Formula, Functional, Remark, Young modulus [GPa]
amorphous SnO2-doped SiO2 (20 mol% SnO2), ML-r²SCAN+rVV10, a learned potential made the glass, 67
amorphous TiO2-Ta2O5-La2O3 (molar ratio 86.4:9.1:4.5), ML-r²SCAN+rVV10, a learned potential made the glass, 114
amorphous Ni57B39Si4, ML-r²SCAN, a learned potential made the glass; the modulus is about 15% above a fully relaxed glass's, 173
amorphous Si0.8Zr0.2O0.55N0.97, ML-r²SCAN+rVV10, a learned potential made the glass, 169
amorphous WO3-P2O5-Ta2O5 (molar ratio 57.1:27.9:15), ML-r²SCAN+rVV10, a learned potential made the glass, 47
amorphous In57Se37Ge6, ML-r²SCAN+rVV10, a learned potential made the glass, 38
amorphous Hf76Si24, ML-r²SCAN, a learned potential made the glass; the modulus is about 15% above a fully relaxed glass's, 128
amorphous Al37Si35B16P12 oxide, ML-r²SCAN+rVV10, a learned potential made the glass, 68
amorphous Hf95Y5 oxide, ML-r²SCAN+rVV10, a learned potential made the glass, 150
amorphous Si0.76In0.24O1.32N0.37, ML-r²SCAN+rVV10, a learned potential made the glass, 100
amorphous Ge36Se36Sb18In10, ML-r²SCAN+rVV10, a learned potential made the glass, 37
amorphous Ta2O5-ZrO2-HfO2-Y2O3 (molar ratio 21.2:41.1:26.5:11.3), ML-r²SCAN+rVV10, a learned potential made the glass, 122
amorphous Nb2O5-TiO2-ZrO2-BaO (molar ratio 41.8:31.2:21.3:5.7), ML-r²SCAN+rVV10, a learned potential made the glass, 86
amorphous La2O3-Nb2O5-Y2O3-SiO2 (molar ratio 31.5:29.6:24.1:14.8), ML-r²SCAN+rVV10, a learned potential made the glass, 87
amorphous ZrO2-Ta2O5 (molar ratio 77.3:22.7), ML-r²SCAN+rVV10, a learned potential made the glass, 122
amorphous Ga15Ge6Se79, ML-r²SCAN+rVV10, a learned potential made the glass, 18
amorphous SnO2-In2O3-MgO (molar ratio 58.2:21.2:20.6), ML-r²SCAN+rVV10, a learned potential made the glass, 121
amorphous S62Te22Ag16, ML-r²SCAN+rVV10, a learned potential made the glass, 23
amorphous Zn57Sb23Ga20 oxide, ML-r²SCAN+rVV10, a learned potential made the glass, 99
amorphous As46S46Se8, ML-r²SCAN+rVV10, a learned potential made the glass, 15
amorphous W32Mo34B34, ML-r²SCAN, a learned potential made the glass; the modulus is about 15% above a fully relaxed glass's, 274
amorphous PbO-HfO2 (molar ratio 75:25), ML-r²SCAN+rVV10, a learned potential made the glass, 42
amorphous P30Sn7Te63, ML-r²SCAN+rVV10, a learned potential made the glass, 21
amorphous In21S49Te22Se8, ML-r²SCAN+rVV10, a learned potential made the glass, 27
amorphous Sc0.71Si0.29O0.91N0.49, ML-r²SCAN+rVV10, a learned potential made the glass, 139
amorphous Si0.72Al0.28O1.05N0.54, ML-r²SCAN+rVV10, a learned potential made the glass, 143
amorphous SiO2-ZrO2 (molar ratio 66:34), ML-r²SCAN+rVV10, a learned potential made the glass, 73
amorphous Se68Te32, ML-r²SCAN+rVV10, a learned potential made the glass, 15
amorphous N42Si33Ta25 oxynitride with 13% N, ML-r²SCAN+rVV10, a learned potential made the glass, 83
amorphous HfO2-Ta2O5-Al2O3 (molar ratio 95.8:2.6:1.6), ML-r²SCAN+rVV10, a learned potential made the glass, 150
amorphous Al2O3-SiO2-Y2O3 (molar ratio 49.6:40:10.4), ML-r²SCAN+rVV10, a learned potential made the glass, 118
amorphous C74B26 (ρ = 2.006 g/cm³), ML-r²SCAN+rVV10, a learned potential made the glass, 220